Surrogate-model predictions

rhombohedral HgIn(01-12)/tetragonal AcOCl(001) by ML-predicted r2SCAN+rVV10 (remark: this method failed a lab check: work of separation) => W_sep 0.32 J/m^2
MgCu2-type YNi2(111)/body-centered tetragonal Pa(110) by ML-predicted r2SCAN+rVV10 => W_sep 3.6 J/m^2
NiAs-type RhTe(10-10)/hexagonal InGaO3(11-20) by ML-predicted r2SCAN+rVV10 (remark: this method failed a lab check: work of separation) => W_sep 0.58 J/m^2
Pnma Ir3Si4(100) on Fm-3m ScS(100) by ML-predicted r2SCAN+rVV10 => W_sep 1.94 J/m^2
hexagonal MoS2(0001)/tetragonal AlGaAs2(112) [zincblende (110)] by ML-predicted r2SCAN+rVV10 => W_sep 0.26 J/m^2
C2/c SrGa4O7(001) on Fm-3m Na2S(110) by ML-predicted r2SCAN+rVV10 => W_sep 1.5 J/m^2
cubic Nb3Sn(111)/WC-type ZrTe(10-11) by ML-predicted r2SCAN+rVV10 => W_sep 2.63 J/m^2
P4/mbm Mo3B2(201) on Im-3m Li(110) by ML-predicted r2SCAN+rVV10 => W_sep 2.38 J/m^2
FeB-type TiB(210)/ilmenite-type CaSnO3(0001) by ML-predicted r2SCAN+rVV10 (remark: this method failed a lab check: work of separation) => W_sep 0.92 J/m^2
D03 LaMg3(111)/cubic SrTiO3(100) by ML-predicted r2SCAN+rVV10 (remark: this method failed a lab check: work of separation) => W_sep 2.29 J/m^2
P63mc ZnS(0001)A on P-3m1 SnSe2(0001) by ML-predicted r2SCAN+rVV10 => W_sep 0.18 J/m^2
P63/mmc TiSe(10-10) on P63/mmc TaS2(0001) by ML-predicted r2SCAN+rVV10 => W_sep 0.4 J/m^2
rhombohedral Ti2O3(01-12)/tetragonal BaSrTi2O6(100) [perovskite (110)] by ML-predicted r2SCAN+rVV10 (remark: this method failed a lab check: work of separation) => W_sep 1.51 J/m^2
defect chalcopyrite ZnAl2Te4(100)/rhombohedral double perovskite Ba2BiSbO6(01-12) by ML-predicted r2SCAN+rVV10 => W_sep 0.37 J/m^2
tetragonal TiAl3(001)/cubic Rb2Se(110) by ML-predicted r2SCAN+rVV10 (remark: this method failed a lab check: work of separation) => W_sep 0.75 J/m^2
trigonal Sc2C(0001)/hexagonal TaSi2(0001) by ML-predicted r2SCAN+rVV10 => W_sep 3.59 J/m^2
rhombohedral RbSmO2(10-14)/tetragonal MnO2(110) by ML-predicted r2SCAN+rVV10 => W_sep 1.39 J/m^2
hexagonal ScB2(11-20)/orthorhombic AlGaN2(100) [wurtzite (11-20)] by ML-predicted r2SCAN+rVV10 (remark: this method failed a lab check: work of separation) => W_sep 3.03 J/m^2
orthorhombic CsCuO(010)/hexagonal ScAl3C3(0001) by ML-predicted r2SCAN+rVV10 => W_sep 1.94 J/m^2
orthorhombic CaSnO3(001)/palmierite-type Ba3V2O8(01-12) by ML-predicted r2SCAN+rVV10 => W_sep 1.25 J/m^2
hexagonal TiSe(10-10)/orthorhombic Rb2PtS2(013) by ML-predicted r2SCAN+rVV10 (remark: this method failed a lab check: work of separation) => W_sep 0.53 J/m^2
tetragonal HfSiS(001)/hexagonal NbSi2(10-11) by ML-predicted r2SCAN+rVV10 => W_sep 1.15 J/m^2
body-centered cubic Nb(111)/B2 PrHg(111) by ML-predicted r2SCAN+rVV10 => W_sep 2.62 J/m^2
trigonal Ta2C(01-11)/hexagonal GaN(0001)B by ML-predicted r2SCAN+rVV10 (remark: this method failed a lab check: work of separation) => W_sep 2.86 J/m^2